{"compound": "Li6Zn3Ge3O4Sb4F4", "space_group": "I-4", "method": "ML-HSE06 hybrid DFT", "predicted VBM–CBM gap [eV]": 1.16}
{"compound": "Rb3K2OsO6", "space_group": "C2/m", "method": "ML-HSE06 hybrid DFT", "predicted VBM–CBM gap [eV]": 1.31}
{"compound": "IrAuO4", "space_group": "P21/c", "method": "ML-HSE06 hybrid DFT", "predicted VBM–CBM gap [eV]": 0.09}
{"compound": "Ba8Hf2Mn3Pt3O24", "space_group": "R3m", "method": "ML-HSE06+D3", "predicted VBM–CBM gap [eV]": 3.25}
{"compound": "Ba9Hf2Zr6TiO27", "space_group": "P-1", "method": "ML-HSE06 hybrid DFT", "predicted VBM–CBM gap [eV]": 4.31}
{"compound": "Rb7KPd4I24", "space_group": "I-42m", "method": "ML-HSEsol", "predicted VBM–CBM gap [eV]": 1.00}
{"compound": "CaHgPtS4", "space_group": "Imma", "method": "ML-HSE06 hybrid DFT", "predicted VBM–CBM gap [eV]": 1.38}
{"compound": "Ba2Te4Pd3Au3", "space_group": "Cc", "method": "ML-HSE06 hybrid DFT", "predicted VBM–CBM gap [eV]": 0.00}
{"compound": "Mg31ZrC48", "space_group": "Cm", "method": "ML-HSE06 hybrid DFT", "predicted VBM–CBM gap [eV]": 1.43}
{"compound": "AuI3", "space_group": "P2/c", "method": "ML-HSE06 hybrid DFT", "predicted VBM–CBM gap [eV]": 0.94}
{"compound": "Mg2Fe5Ge2As4O22", "space_group": "P212121", "method": "ML-HSE06 hybrid DFT", "predicted VBM–CBM gap [eV]": 2.48}
{"compound": "K3Sc3UTe8", "space_group": "R-3m", "method": "ML-HSE06 hybrid DFT", "predicted VBM–CBM gap [eV]": 1.63}
{"compound": "Ba2Ti2Pb3O10", "space_group": "P1", "method": "ML-DD-RSH-CAM with spin-orbit coupling", "predicted VBM–CBM gap [eV]": 2.93}
{"compound": "K2HgCl4", "space_group": "C2/m", "method": "ML-HSE06 hybrid DFT", "predicted VBM–CBM gap [eV]": 4.17}
{"compound": "Ge(PoO3)2", "space_group": "P42/m", "method": "ML-HSE06+D3", "predicted VBM–CBM gap [eV]": 3.69}
{"compound": "ZnMgSi2N4", "space_group": "I-4", "method": "ML-DD-r2SCANH with spin-orbit coupling", "predicted VBM–CBM gap [eV]": 5.42}
{"compound": "HfTi2Ge3Te3O18", "space_group": "P42nm", "method": "ML-G0W0 with spin-orbit coupling", "predicted VBM–CBM gap [eV]": 4.18}
{"compound": "LiMg2AlTe4", "space_group": "I-4", "method": "ML-HSE06 hybrid DFT", "predicted VBM–CBM gap [eV]": 3.18}
{"compound": "BaSc6Ag2P3Cl12", "space_group": "P3m1", "method": "ML-HSE06 hybrid DFT", "predicted VBM–CBM gap [eV]": 0.00}
{"compound": "La2Si2O7", "space_group": "P21/m", "method": "ML-HSE06 hybrid DFT", "predicted VBM–CBM gap [eV]": 6.89}
{"compound": "AgNb(AsO4)2", "space_group": "C2/m", "method": "ML-HSE06 hybrid DFT", "predicted VBM–CBM gap [eV]": 3.04}
{"compound": "Y2AlN3", "space_group": "I-4m2", "method": "ML-HSE06 hybrid DFT", "predicted VBM–CBM gap [eV]": 1.57}
{"compound": "CsGeI3·6H2O", "space_group": "C2/c", "method": "ML-HSE06 hybrid DFT", "predicted VBM–CBM gap [eV]": 3.78}
{"compound": "Sr2SiS8O28", "space_group": "P21/c", "method": "ML-HSE06 hybrid DFT", "predicted VBM–CBM gap [eV]": 7.33}
{"compound": "W3SbSe5", "space_group": "R32", "method": "ML-HSE06+D3", "predicted VBM–CBM gap [eV]": 0.82}
{"compound": "ordered In2.5Al0.5O2", "space_group": "R-3m", "method": "ML-HSE06 hybrid DFT", "predicted VBM–CBM gap [eV]": 0.00}
{"compound": "MgBe3Cd3Hg9Te4S12", "space_group": "P21/c", "method": "ML-HSE06 hybrid DFT", "predicted VBM–CBM gap [eV]": 1.42}
{"compound": "Ti6Ga2O", "space_group": "P-3m1", "method": "ML-HSE06 hybrid DFT", "predicted VBM–CBM gap [eV]": 0.00}
{"compound": "Er6V2GeTe3S4", "space_group": "C2/m", "method": "ML-HSE06 hybrid DFT", "remark": "4f levels left out", "predicted VBM–CBM gap [eV]": 0.18}
{"compound": "CuHg4As7P3", "space_group": "P21/c", "method": "ML-HSE06 hybrid DFT", "predicted VBM–CBM gap [eV]": 0.54}
{"compound": "BaSr7Ti4Pd4O24", "space_group": "P-1", "method": "ML-HSE06 hybrid DFT", "predicted VBM–CBM gap [eV]": 2.10}
{"compound": "MgIn2Cl4", "space_group": "P63mc", "method": "ML-HSE06 hybrid DFT", "predicted VBM–CBM gap [eV]": 3.35}